Estimates from a network trained on simulations for real and hypothetical materials:

| Crystal | Space group | Functional | ωp [eV] |
|---|---|---|---|
| Mo₄TaC | P4/nmm, tetragonal | ML-DFT (r2SCAN) | 5.4 |
| ZnPt₃Ba₂P₄ | P4̄m2, tetragonal | ML-DFT (r2SCAN) | 3.8 |